Compound; Space group; Theory; Result
Y3TaO7; P212121; ML-DFT-HSE06; high-frequency dielectric constant ε∞ 3.92
trigonal RbInW2O8; P-3m1; ML-DFT-r2SCAN; ε∞ (r2SCAN) 2.75
CuV2F12; P-1; ML-r2SCAN and r2SCAN+rVV10; high-frequency dielectric constant ε∞ 2.97
rhombohedral TlCoW3O7; R3; ML-DFT-r2SCAN; ε∞ (r2SCAN) 9.0
trigonal BaLa4Pt4O15; P-3c1; ML-DFT-r2SCAN; high-frequency dielectric constant ε∞ 6.04
monoclinic ZnGa2TiO6; Cm; ML-DFT-r2SCAN; ε∞ (r2SCAN) 4.33
monoclinic HfWS4Cl2; C2; ML-DFT-r2SCAN; ε∞ (r2SCAN) 5.95
AgCrZrS4; R-3; ML-DFT-r2SCAN; ε∞ (r2SCAN) 10.0
tetragonal ZnF2; P42/mnm; ML-DFT-r2SCAN; high-frequency dielectric constant ε∞ 2.40
tetragonal FeNbAsO6; P42nm; ML-r2SCAN+U and HSE06; high-frequency dielectric constant ε∞ 5.15
orthorhombic CaHgSe2; Pmn21; ML-HSEsol; high-frequency dielectric constant ε∞ 6.53
Ca3Al4O9; R32; ML-r2SCAN0; high-frequency dielectric constant ε∞ 2.75
tetragonal ordered Mn2Re2Si3.5Ge3.5; I-4; ML-DFT-r2SCAN; high-frequency dielectric constant ε∞ 25.5
rhombohedral In2NO(BO3)2; R32; ML-DFT-HSE06; high-frequency dielectric constant ε∞ 3.19
tetragonal Ga2GeS; I-42d; ML-DFT-r2SCAN; ε∞ (r2SCAN) 11.2
orthorhombic BiInSe3; Pnma; ML-DFT-HSE06; high-frequency dielectric constant ε∞ 10.3
triclinic InCo7O12; P-1; ML-DFT-r2SCAN; ε∞ (r2SCAN) 8.4
trigonal Sr3CoTa2O9; P-3m1; ML-r2SCAN+rVV10 and HSE06; high-frequency dielectric constant ε∞ 4.18
monoclinic ordered Sr0.75Ca0.25VO3; Cm; ML-DFT-HSE06; high-frequency dielectric constant ε∞ 6.03
tetragonal VFe3Sb2O12; I4mm; ML-HSE06, on the structure from r2SCAN+U; high-frequency dielectric constant ε∞ 5.26
orthorhombic Mg2YMoO6; Pca21; ML-r2SCAN+U and HSE06; high-frequency dielectric constant ε∞ 4.25
monoclinic YInTe2; P21/m; ML-DFT-r2SCAN; ε∞ (r2SCAN) 13.2
trigonal AgBaFeF6; P-31c; ML-r2SCAN+U and HSE06; high-frequency dielectric constant ε∞ 2.33
orthorhombic In3AsSe3; Pmn21; ML-r2SCAN and r2SCAN+rVV10; high-frequency dielectric constant ε∞ 7.95
orthorhombic CaSiAsP; I212121; ML-DFT-r2SCAN; ε∞ (r2SCAN) 8.9
hexagonal MgGa(BO3)F2; P63/m; ML-DFT-r2SCAN; ε∞ (r2SCAN) 2.53
hexagonal LaNb7O19; P-6c2; ML-r2SCANh; high-frequency dielectric constant ε∞ 5.38
orthorhombic Ta29AsN50; Amm2; ML-DFT-HSE06; high-frequency dielectric constant ε∞ 8.4
kesterite-type Cu2ZnSiTe4; -; ML-DFT-HSE06; high-frequency dielectric constant ε∞ 9.3
monoclinic Be5GeS6; C2/m; ML-r2SCAN and r2SCAN+rVV10; high-frequency dielectric constant ε∞ 6.65
SrSn2P2; P63/mmc; ML-DFT-HSE06; high-frequency dielectric constant ε∞ 9.7
TaMn2In3GeSb2O18; C2/m; ML-DFT-HSE06; high-frequency dielectric constant ε∞ 4.79